# A fitted model's guesses for known or invented materials

Formula & Symmetry & Theory & Result \\
\hline
tetragonal Lu₄FeCo₅ & P4/mmm & ML-r²SCAN & elastic modulus c33 188 GPa \\
monoclinic Na₂CaCl₄ & C2/m & ML-r2SCAN + SOC & r2SCAN band gap with spin-orbit coupling 5.96 eV \\
Cs2ThZrMn3Te7 & Pmmm & ML-r2SCAN+rVV10 & E-modulus 43.6 GPa \\
cubic Rb₅TlAs₂F₁₂ & Fm3̄m & ML-r2SCAN shifted to the HSE06 gap & η_max of an ideal 0.5 μm thick solar cell (direct transitions only) 0.3 % \\